crystal; symmetry; system; method; ionisation energy [eV]
Rb3Au3As2; R-3m, No. 166; (0001) facet, from the bulk band edges; ML-hybrid DFT (HSE06); 2.90